Output of a DFT surrogate for possibly hypothetical materials (not first-principles results):

La2ZrO2S3 (Pnma, no. 62), (011) facet, from the bulk band edges; ML-r2SCAN meta-GGA; ionization potential 5.08 eV
a-Ti-Y-O (cation ratio Ti:Y = 58:42); ML-r²SCAN with HSE06's shift (remark: a learned potential made the glass; this method failed a lab check); predicted Tauc-plot optical bandgap 4.31 eV
FeNiRe2 (P4/mmm, no. 123); ML-r2SCAN meta-GGA; bare plasma frequency ω_pl 5.20 eV
Sr3Ca5Mn8O21 (P1, no. 1), T/K = 300; ML-r²SCAN+U; phonon thermal conductivity of the isotopically pure crystal 2.91 W m⁻¹ K⁻¹
TiV2O7 (P21/c, no. 14), neutral O vacancy, O-rich chemical potentials; ML-r²SCAN+U; defect formation enthalpy ΔH_f 3.23 eV
junction between Al0.5Ga0.5As0.75Sb0.25 and In0.5Al0.5As0.75Sb0.25 on a (001) GaAs0.3125Sb0.6875 substrate; ML-HSE06 with spin–orbit coupling (remark: this method failed a lab check); VBM of the first layer relative to the second layer 0.11 eV
LaGa3O6 (P-6m2), Ga and La on each other's sites, charge: 0; ML-r2SCAN meta-GGA; energy required to interchange two atoms on nearby lattice sites 3.25 eV
a-Si21.5Y14.8Sc2.7O44.5N16.5; an ML model of a learned potential; density ρ 3.81 g/cm³